Formula	Symmetry	Method	Result
ZrCa3	I4/mmm	ML-DFT-r2SCAN	mean atomic volume 35.4 A^3/atom
P21/m TaSe3(001) on I-42m Ag2ZnSnS4(001)	-	ML-r2SCAN+rVV10	minimum interfacial distance 2.69 Å
AgCdSbS<sub>3</sub>	C2/c	ML-r2SCAN+rVV10	cohesive energy (E<sub>coh</sub>) 3.15 eV/atom
Rb2AgAsS4	P-1	ML-r2SCAN with spin–orbit coupling	spin-splitting parameter α of the conduction band 0.0000 eV Å
VW	Fd-3m	ML-DFT-r2SCAN	logarithmic volume derivative of the magnetic moment 10.41
KPb<sub>9</sub>I<sub>12</sub>Br<sub>7</sub>	Cmce	ML-r2SCAN with spin–orbit coupling	bandgap (r2SCAN, SOC included) 1.93 eV
Zr3Fe5Al	P63/mcm	ML-DFT-r2SCAN	transverse speed of sound 3.25 km/s
Na<sub>8</sub>As<sub>2</sub>Te	Immm	ML-r2SCAN with spin–orbit coupling	spin-splitting parameter α of the conduction band 0.0000 eV Å
rhombohedral copper aluminum oxide (01-12)/barium oxide (100) interface	-	ML-r2SCAN+rVV10	interface dipole potential 2.34 eV
Sr<sub>2</sub>CaPb<sub>3</sub>O<sub>6</sub>	Cmmm	ML-r2SCAN with spin–orbit coupling	α (VB spin splitting) 0.0000 eV Å
CaIrTe	P4/nmm	ML-DFT-r2SCAN	maximum phonon frequency 221 cm⁻¹
La<sub>3</sub>ScCo<sub>2</sub>Ni<sub>4</sub>Ge<sub>6</sub>	P222<sub>1</sub>	ML-DFT-r2SCAN	elastic tensor component C<sub>12</sub> 66 GPa